Machine-learning estimates, not calculations

## R-3m Ti8C5(0001) on P-3m1 Ti2O(0001)
estimated r2SCAN+rVV10 results
interface separation energy: 5.8 J/m^2

## cubic TaN(100)/cubic Rb₂PtCl₆(100)
estimated r2SCAN+rVV10 results
remark: this method failed a lab check: work of separation
interface separation energy: 0.5 J/m^2

## fcc Cu(111)/tetragonal PrOI(001)
estimated r2SCAN+rVV10 results
remark: this method failed a lab check: work of separation
interface separation energy: 0.4 J/m^2

## tetragonal W₂B(001)/hexagonal TlInS₂(10-12)
estimated r2SCAN+rVV10 results
remark: this method failed a lab check: work of separation
interface separation energy: 2.7 J/m^2

## Pm-3m NbO(100) on P6/mmm TaB2(10-11)
estimated r2SCAN+rVV10 results
interface separation energy: 3.7 J/m^2

## P213 RhSi(100) on P-6m2 WC(10-10)
estimated r2SCAN+rVV10 results
interface separation energy: 3.3 J/m^2

## δ-NbN(100)/rhombohedral CsICl₂(01-12)
estimated r2SCAN+rVV10 results
remark: this method failed a lab check: work of separation
interface separation energy: 1.2 J/m^2

## cubic LaMg₂(100)/hexagonal Dy(0001)
estimated r2SCAN+rVV10 results
interface separation energy: 2 J/m^2

## Pb(001)/TiSi(210) interface
estimated r2SCAN+rVV10 results
remark: this method has passed no lab check, and failed one on pairs that react
work of interfacial separation per unit area: 1.1 J/m^2

## Pm-3m Sc3InN(100) on P4/nmm HfSiS(001)
estimated r2SCAN+rVV10 results
interface separation energy: 1.4 J/m^2

## Mo(110)/SrF₂(110) interface
estimated r2SCAN+rVV10 results
remark: this method failed a lab check: a work of adhesion's change between two substrates
work of interfacial separation per unit area: 0.5 J/m^2

## I4/mmm Pt2Si(101) on P63/m Nb3Se4(10-10)
estimated r2SCAN+rVV10 results
interface separation energy: 1.5 J/m^2

## cubic LaRu₂(110)/cubic C(110)
estimated r2SCAN+rVV10 results
remark: this method failed a lab check: work of separation
interface separation energy: 4.5 J/m^2

## rutile IrO₂(101)/tetragonal CoPt(100)
estimated r2SCAN+rVV10 results
interface separation energy: 3.2 J/m^2

## V(110)/ZnWO₄(010) interface
estimated r2SCAN+rVV10 results
remark: this method failed a lab check: a work of adhesion's change between two substrates
work of interfacial separation per unit area: 2.7 J/m^2

## hexagonal Mo₂GaC(0001)/rhombohedral CaSnF₆(11-20)
estimated r2SCAN+rVV10 results
remark: this method failed a lab check: work of separation
interface separation energy: 1.9 J/m^2

## Os(0001)/B-terminated YB₂(0001) interface
estimated r2SCAN+rVV10 results
remark: this method has passed no lab check, and failed one on pairs that react
work of interfacial separation per unit area: 5.9 J/m^2

## cubic FeCo(110)/trigonal SrZn₂P₂(0001)
estimated r2SCAN+rVV10 results
remark: this method failed a lab check: work of separation
interface separation energy: 2.3 J/m^2

## hexagonal WS₂(0001)/orthorhombic RuGa₂(001)
estimated r2SCAN+rVV10 results
interface separation energy: 0.7 J/m^2

## tetragonal CoPt(101)/fcc Pb(111)
estimated r2SCAN+rVV10 results
interface separation energy: 2.3 J/m^2

## P21/m HfSe3(001) on Ibam SiS2(010)
estimated r2SCAN+rVV10 results
interface separation energy: 0.2 J/m^2

## Cd(0001)/W₅Si₃(101) interface
estimated r2SCAN+rVV10 results
remark: this method has passed no lab check, and failed one on pairs that react
work of interfacial separation per unit area: 2.2 J/m^2

## I4/mcm Ta2Si(101) on I4/mmm Ca2ZnN2(110)
estimated r2SCAN+rVV10 results
remark: this method failed a lab check: work of separation
interface separation energy: 2.7 J/m^2

## P21/m NbSe3(10-1) on R-3m PtCoO2(01-12)
estimated r2SCAN+rVV10 results
interface separation energy: 0.6 J/m^2